At the ML-r2SCAN meta-GGA level, Zn₁₂SiNi₃Ag₂ in I4/mcm, No. 140 shows a bulk modulus of 113 GPa.
At the ML-DD-RSH-CAM level, F vacancy in YF3 in P63/m (remark: further charges may be stable) shows an ε(0/-) − Ev of 9.34 eV.
According to ML-HSE06+SOC, an Al₀.₆₂₅In₀.₃₇₅P/Ge heterostructure, (001) orientation, at the in-plane lattice constant of In₀.₆₂₅Ga₀.₃₇₅As₀.₄₃₇₅P₀.₅₆₂₅ (remark: this method failed a lab check) has an electron barrier from the first layer into the second layer of -0.22 eV.
At the ML-r2SCAN+rVV10 with HSE06 band edges level, Cmcm TaB(001) on I41/amd HfSiO4(110) (remark: this method failed a lab check) shows an n-SBH of 2.13 eV.
At the ML-r2SCAN meta-GGA level, a neutral gold vacancy (VAu) in Ta₄Nb₄Au in I4/mmm, No. 139 (at the Au-rich extreme) shows an E_form of 3.00 eV.
According to an ML model of the study of a defect (r2SCAN+rVV10, against HSE06's band edges), the copper interstitial (Cuᵢ) in Sb₃AsSe₆ in I4₁32, No. 214 (remark: further charges may be stable) has an E_form (mid-gap Fermi level, growth conditions favoring the defect) of 0.24 eV.
According to ML-r2SCAN meta-GGA, a dilute Ru solute in Hf in P63/mmc has a heat of solution with respect to the pure elemental solute of 0.50 eV.
At the ML-r2SCAN+rVV10 with HSE06 band edges level, F-43m CuBr(110) on F-43m InAs(100) shows a hole barrier from the film into the substrate of -0.40 eV.
According to ML-r2SCAN meta-GGA, the (103) face of MgAg₂Al in P4/mmm, No. 123 has a workfunction of 4.19 eV.
According to ML-r2SCAN+rVV10, PSb in P6₃/mmc, No. 194 has a bulk modulus of 41.6 GPa.
According to ML-r2SCAN+rVV10, C₁₉Mg₁₅NO₃S in P1̄, No. 2 has an enthalpy of formation of -0.52 eV/atom.
At the ML-HSE06 with spin-orbit coupling where it matters, averaged at 300 K, over all directions level, scandium(III) telluride in Pnma, No. 62 shows an average effective mass of holes with the HSE06 hybrid functional of 0.33 m₀.
At the ML-r2SCAN meta-GGA level, Zn3SnO2F6 in P422 shows a conduction-band effective mass of 0.40 m₀.
According to ML-r2SCAN+D3, glassy Ge₂₅Si₁₆As₂₁Se₃₈ (at.%) (remark: a learned potential made the glass) has an estimated band gap Eg excluding band-tail states of 1.48 eV.
According to ML-r2SCAN+rVV10, Fm3̄m SrO (100) on top of I4/mmm Sr₄As₂O (101) (remark: this method failed a lab check) has a work of separation of 0.70 J m-2.
At the ML-r2SCAN with HSE06 band edges level, a magnesium-for-selenium substitution (MgSe) in Na₂PtSe₂ in Cmc2₁, No. 36 (remark: further charges may be stable) shows an ε(+/0) − Ev of 0.82 eV.